Note: every value here is a machine-learned estimate of the named method's result; none was calculated or measured. Some random noise has been added.

For the interfacial segregation energy (energy at the preferred interface site, taking the semiconductor interior as zero) for Te on the Si sublattice at the interface of TiPdGe (relaxed from COD 8102974) on Si(001) (remark: an idealized interface), the ML-predicted r2SCAN value is -1.97 eV.
If ML-predicted r2SCAN is used for Er on Si(110) with a single H interstitial at the interface (remark: an idealized interface), the resulting bulk-to-interface segregation energy is -2.5 eV.
For Sn at a site normally held by Si where Yb meets Si(111) (remark: an idealized interface), the dopant segregation energy at the ML-predicted r2SCAN level of theory is -0.3 eV.
The short answer is that the ML-predicted r2SCAN solute segregation energy (energy with the dopant at its preferred interface site less that with it in the semiconductor) for a single B atom replacing Ge at the Ge(001) face beneath a layer of ScPt3 (remark: an idealized interface) is 0.14 eV.
For the Bi_Si substitutional defect at the interface between Nb and Si(001) (remark: an idealized interface), the ML-predicted r2SCAN best-site segregation energy (interface minus semiconductor interior) is about -0.8 eV.
